Surrogate-model predictions

3C-SiC, O_C substitutional defect in the first coordination shell of Ba at a site normally held by C / ML-HSE06 (remark: shallow levels aren't counted) / ε(+1/0) referenced to the valence band edge 1.77 eV
monoclinic ZrO2, La on the Zr site beside Cd at a Zr site / ML-estimated HSE06 / binding energy (positive if they attract) (Cd_Zr(+1) + La_Zr(+1) → Cd_Zr–La_Zr(+2)) 0.75 eV
polar orthorhombic HfO2 in Pca21, I on O's site next to Re on Hf's site / ML-predicted HSE06 (remark: shallow levels aren't counted) / transition level above valence band (-1/-2) 4.93 eV
Ge in Fd-3m, Cl on Ge moving with a neighbouring V_Ge in charge state 0, diamond-cubic / surrogate r2SCAN / energy barrier for diffusion (excluding formation) 1.4 eV
wurtzite GaN in P63mc, 1NN complex of the C_N substitutional defect with Cu at a site normally held by Ga / estimated HSE06 (remark: shallow levels aren't counted) / distance of the +1/-1 level below the conduction band 1.98 eV
zinc-blende GaAs in F-43m, one Ge atom in place of a host Ga atom as a nearest neighbour of the Y_Ga substitutional defect / ML-HSE06 / complex binding energy, Ge_Ga(+1) + Y_Ga(0) → Ge_Ga–Y_Ga(+1) 0.03 eV
silicon, interstitial Fe with Sb on the Si sublattice as its nearest neighbour / ML-estimated HSE06 (remark: shallow levels aren't counted) / position of the +2/+1 level above the VBM 0.34 eV